1. Ca0.5Pb0.5ZrO3/Ba0.5Pb0.5TiO3 on KTaO3(001): an ML model of a dielectric-dependent hybrid+SOC (remark: this method failed a lab check) barrier height for electrons going from Ca$_{0.5}$Pb$_{0.5}$ZrO$_3$ to Ba$_{0.5}$Pb$_{0.5}$TiO$_3$ -2.03 eV
2. NaNbO$_3$/PbHf$_{0.25}$Sn$_{0.75}$O$_3$ interface, coherently strained to (001)-oriented Ba$_{0.5}$Ca$_{0.5}$TiO$_3$: an ML model of a dielectric-dependent hybrid+SOC (remark: this method failed a lab check) barrier height for electrons going from NaNbO$_3$ to PbHf$_{0.25}$Sn$_{0.75}$O$_3$ 0.63 eV